Machine-learning estimates (not calculations).

ML-PBEsol gives Na2Ca2Sc15Si38Ir12 in P4/mbm an intrinsic resistivity at 300 K of 83 μΩ-cm.
ML-r²SCAN+rVV10 predicts that BaCa2I6 in C2/m has a hole effective mass of 1.42 m0.
ML-r²SCAN predicts that Sc2Ge4O11 in Immm has a static dielectric constant of 12.5.
ML-PBEsol gives Ni2Ba3 in R-3 a compression modulus of 16.5 GPa.